Values estimated by a neural network for possibly hypothetical materials.

Crystal; Space group; Case; Method; Remark; Result
P-6m2 WN(10-10) on I4/mmm CaO2(001), fit 2; -; -; ML-r2SCAN+rVV10 with HSE06 band edges; this method failed a lab check; electron injection barrier 3.9 eV
Y₄Ta₁₂O₃₅S; Cm, #8; at 300 K; ML-r²SCAN; -; κ_L (isotopically pure) 3 W/(m·K)